Neural-network predictions for possibly hypothetical materials

compound & symmetry & functional & result \\
\hline
Ba5MnO6 & C2/m & ML-r2SCAN+U & net spin moment 0.000 μB/atom \\
Pd$_5$YP$_2$ & Immm & ML-DFT (r2SCAN) & electrical resistivity times electron mean free path (ρ·λ) for transport along the best axis 14.1 ×10⁻¹⁶ Ω m² \\
MnBiTeO$_6$ & P2$_1$/c & ML-r2SCAN+U & site magnetic moment (max.) 3.35 μB \\
Bi$_3$CoGa$_2$ & Cmmm & ML-DFT (r2SCAN) & electrical resistivity times electron mean free path (ρ·λ) for transport along the best axis 14.8 ×10⁻¹⁶ Ω m² \\
RuOF3 & Imma & ML-r2SCAN shifted to the HSE06 gap & ideal solar conversion efficiency of a 0.5 micron thick PV cell without phonon-assisted absorption 14.1 % \\
ZnSiAg$_3$Sn$_2$ & Ia$\bar{3}$d & ML-DFT (r2SCAN) & Debye temperature (Θ$_D$) 165 K \\
Mn2V12Si9Sn3 & P-43m & ML-DFT (r2SCAN) & average volume per atom 14.4 Å^3/atom \\
PrPO$_4$ & P$\bar{1}$ & ML-DFT (r2SCAN) & phonon free energy at 600 K -17 meV per atom \\
Hf$_6$InN$_3$ & Pnn2 & ML-DFT (r2SCAN) & density of states at the Fermi energy 0.394 per eV per atom \\
ScPt7 & Fm-3m & ML-DFT (r2SCAN) & shear-wave speed c$_s$ 1.97 km s⁻¹ \\
YGeAl$_5$ & P4/mmm & ML-DFT (r2SCAN) & unscreened free-carrier plasma energy ħω_p 6.17 eV \\
Co$_2$La$_7$Se$_2$ & Imm2 & ML-DFT (r2SCAN) & average volume per atom 29.0 Å^3/atom \\